These calculated values have been blurred a little, so none is exact

monoclinic HfO2, La at a site normally held by Hf adjacent to the Si-on-Hf substitution; approximate HSE06 (remark: the host may rearrange around La_Hf–Si_Hf(+2)); (+2/0) level measured from the valence band maximum: 0.42 eV